Machine-learning estimates for possibly hypothetical materials (not simulated directly)

formula  space group  case  functional  result
Mn7Ga2Te2Pd7Au2  I4/mmm  -  ML-DFT (r2SCAN)  estimated band gap 0.00 eV
Be3SbAs  Immm  -  ML-hybrid DFT (HSE06)  estimated band gap 0.45 eV
Dy4GaSbS9  Aea2  -  ML-DFT (r2SCAN)  hole mass 3.3 m_e
Ba2SnS4  Pna21  neutral Ba vacancy, Ba-rich  ML-r2SCAN+rVV10  defect formation energy 7.71 eV